{"formula": "Ga₃O₃(AsO₄)", "sg": "R3m", "case": "gallium diffusion via vacancies, ion charge: 3, path: the easiest", "xc": "ML-HSE06 on a learned potential's paths", "diffusion energy barrier [eV]": 0.96}